ML-r²SCAN with spin–orbit coupling predicts that Sr3O2Br2 [P1] has a valence spin splitting of 2.73 meV.